Surrogate-model predictions

- Ce(111) on Si-ended Mo5Si3(110) (W5Si3 structure): ML-estimated r2SCAN+rVV10 (remark: this method has passed no lab check, and failed one on pairs that react) interface separation energy 3.08 J m⁻²
- monoclinic CoGe(001) on top of cubic Cu3TaSe4(100): ML-estimated r2SCAN+rVV10 (remark: this method failed a lab check: work of separation) work of separation per unit area 1.63 J m⁻²
- hexagonal Pt2Ge(10-10) on top of cubic Ca3SnO(100): ML-estimated r2SCAN+rVV10 (remark: this method failed a lab check: work of separation) work of separation per unit area 1.75 J m⁻²
- cubic ScAl3(110) on top of tetragonal CuInS2(101): ML-estimated r2SCAN+rVV10 (remark: this method failed a lab check: work of separation) work of separation per unit area 1.7 J m⁻²
- P6/mmm TaB2(10-12) on P21/c Ba2Bi2O5(100): ML-estimated r2SCAN+rVV10 (remark: this method failed a lab check: work of separation) work of separation per unit area 1.94 J m⁻²
- tetragonal NbIr(110) on top of tetragonal MgSiAs2(101): ML-estimated r2SCAN+rVV10 (remark: this method failed a lab check: work of separation) work of separation per unit area 2.87 J m⁻²
- hexagonal RhTe(10-10) on top of tetragonal WSi2(001): ML-estimated r2SCAN+rVV10 work of separation per unit area 1.76 J m⁻²
- tetragonal CoPt(100) on top of rhombohedral YOF(0001): ML-estimated r2SCAN+rVV10 (remark: this method failed a lab check: work of separation) work of separation per unit area 0.65 J m⁻²
- hexagonal YGa2(10-11) on top of hexagonal Hf(0001): ML-estimated r2SCAN+rVV10 work of separation per unit area 3.06 J m⁻²
- cubic RuAl(100) on top of cubic FeSi(110): ML-estimated r2SCAN+rVV10 (remark: this method failed a lab check: work of separation) work of separation per unit area 5.57 J m⁻²
- tetragonal BAsO4(100) on top of tetragonal ZnGeAs2(110): ML-estimated r2SCAN+rVV10 work of separation per unit area 0.28 J m⁻²
- cubic Al(111) on top of cubic MgPd(111): ML-estimated r2SCAN+rVV10 work of separation per unit area 2.98 J m⁻²
- cubic Ir2P(110) on top of cubic Ag(110): ML-estimated r2SCAN+rVV10 work of separation per unit area 2.72 J m⁻²
- cubic GaAs(110) on top of cubic Rb2PtCl6(110): ML-estimated r2SCAN+rVV10 work of separation per unit area 0.32 J m⁻²
- hexagonal Ti2GaN(0001) on top of cubic KF(100): ML-estimated r2SCAN+rVV10 (remark: this method failed a lab check: work of separation) work of separation per unit area 0.34 J m⁻²
- P4/nmm LaSF(001) on P4/nmm SmSF(001): ML-estimated r2SCAN+rVV10 work of separation per unit area 1.17 J m⁻²
- cubic ZrRh3(111) on top of monoclinic TaTe2(20-1): ML-estimated r2SCAN+rVV10 work of separation per unit area 1.88 J m⁻²
- tetragonal YB4(100) on top of tetragonal Hf2Si(211): ML-estimated r2SCAN+rVV10 work of separation per unit area 2.86 J m⁻²
- rhombohedral NiTiO3(10-11) on top of trigonal BeF2(10-10): ML-estimated r2SCAN+rVV10 work of separation per unit area 1.78 J m⁻²
- hexagonal Ho(10-11) on top of rhombohedral KPrO2(10-14): ML-estimated r2SCAN+rVV10 (remark: this method failed a lab check: work of separation) work of separation per unit area 0.97 J m⁻²
- cubic Pd(111) on top of cubic Mo(111): ML-estimated r2SCAN+rVV10 work of separation per unit area 4.58 J m⁻²
- P42/n Hf3Ge(110) on Fd-3m Si(110): ML-estimated r2SCAN+rVV10 (remark: this method failed a lab check: work of separation) work of separation per unit area 3.93 J m⁻²
- Ce(001) on TaN-ended Ta2N(11−21) (ε-Fe2N structure): ML-estimated r2SCAN+rVV10 (remark: this method has passed no lab check, and failed one on pairs that react) interface separation energy 2.91 J m⁻²
- orthorhombic Nb3B4(001) on top of orthorhombic YF3(010): ML-estimated r2SCAN+rVV10 (remark: this method failed a lab check: work of separation) work of separation per unit area 0.9 J m⁻²
- cubic K(100) on top of cubic NdZn(110): ML-estimated r2SCAN+rVV10 work of separation per unit area 0.65 J m⁻²
- cubic CaSe(100) on top of SiO2(100) [P41212]: ML-estimated r2SCAN+rVV10 work of separation per unit area 1.61 J m⁻²
- I4/mmm La2O2Te(103) on P63/mmc BaAgP(0001): ML-estimated r2SCAN+rVV10 work of separation per unit area 0.48 J m⁻²
- orthorhombic RuSb2(110) on top of cubic La2O3(110): ML-estimated r2SCAN+rVV10 work of separation per unit area 0.82 J m⁻²
- monoclinic Ta2Se3(10-1) on top of rhombohedral NaTlO2(10-14): ML-estimated r2SCAN+rVV10 (remark: this method failed a lab check: work of separation) work of separation per unit area 1.02 J m⁻²
- W(110) [Im-3m] on top of cubic LuIr2(110): ML-estimated r2SCAN+rVV10 work of separation per unit area 5.05 J m⁻²
- cubic ScPd3(111) on top of cubic NaCl(100): ML-estimated r2SCAN+rVV10 (remark: this method failed a lab check: work of separation) work of separation per unit area 0.59 J m⁻²
- Pnma ZrPtGe(100) on R-3m Ti8C5(01-12): ML-estimated r2SCAN+rVV10 work of separation per unit area 2.97 J m⁻²